# Surrogate-model predictions for possibly hypothetical materials (not calculations)

[ML-r2SCAN+U] La4Al2O9 (C2/c), T = 300 K: lattice thermal conductivity κ_pure of isotopically pure material = 2.04 W/mK
[ML-r2SCAN+rVV10] BaHfSe3 (Cmcm): direction-averaged phonon thermal conductivity of the isotopically pure crystal at 300 K from the Boltzmann transport equation with r2SCAN = 1.92 W/mK